Estimates for ideal, clean interfaces

Crystal	Functional	Remark	Interfacial cleavage energy [J/m^2]
Ni(001) on antifluorite-type Li2O(110)	estimated r2SCAN+rVV10	this method failed a lab check: a work of adhesion's change between two substrates	1.42